Machine-learning estimates for known or invented materials:

Q: What does ML-r²SCAN+rVV10 give for the Im-3m Na (110)/P63/mmc Re (0001) interface, fit 2 (remark: this method failed a lab check)?
A: The work of separation (WoS) is 1.47 J/m^2.

Q: What does an ML model of a dielectric-dependent hybrid + SOC give for YInO3/PbHfO3 on PbHfO3(001) (remark: this method failed a lab check)?
A: The barrier height for electrons going from YInO3 to PbHfO3 is -0.53 eV.

Task: estimate the ML model of a dielectric-dependent hybrid + SOC result for the β-Al0.5In0.25Ga1.25O3/β-Al1.25In0.5Ga0.25O3 heterojunction, (001) orientation, at the in-plane lattice constant of β-Al0.25In0.25Ga1.5O3 (remark: this method failed a lab check).
Answer: barrier height for holes going from β-Al0.5In0.25Ga1.25O3 to β-Al1.25In0.5Ga0.25O3 0.23 eV

Q: What does ML-DFT-PBEsol give for the (001) surface plane of triclinic Sn2Ga3Ca3SbO14 (space group P-1, no. 2)?
A: The ionization potential is 6.17 eV.

Task: estimate the ML-r²SCAN on a learned potential's paths result for migration of the La vacancy in monoclinic La-Fe-Sn compound La3Fe2Sn4 (space group C2/m, no. 12) (path: the easiest).
Answer: migration barrier E_m 1.72 eV

Q: What does ML-r²SCAN with HSE06 band edges give for In2AsP (110) with a V2Ga5 overlayer (remark: this method failed a lab check)?
A: The n-SBH is -0.05 eV.

Task: estimate the ML-DFT-r2SCAN result for tetragonal Ag10In11Al2La3Sr4 (space group I4/m, no. 87).
Answer: estimated electronic band gap 0.00 eV

Task: estimate the ML-DFT-r2SCAN result for tetragonal Tb2O3 (terbium oxide) (space group P-421c, no. 114) (remark: without LO-TO splitting).
Answer: highest Γ-point phonon frequency 601 1/cm

Q: What does ML-r²SCAN, from the Fermi surface give for tetragonal Sc-Cd compound Sc4Cd3 (space group I4/mmm, no. 139)?
A: The average plasma frequency is 3.24 eV.

Task: estimate the ML-r²SCAN+rVV10 result for the (001) surface of Y4La2O (space group P21/m).
Answer: vacuum work function 3.06 eV

Q: What does ML-DFT-HSE06 give for triclinic Al4Hf3O12 (aluminum hafnium oxide) (space group P-1, no. 2)?
A: The estimated electronic band gap is 6.48 eV.

Q: What does ML-DFT-HSE06 give for Si23.8Mg17.2O47.2N11.8 glass (remark: a learned potential made the glass)?
A: The estimated energy gap including band tails is 4.44 eV.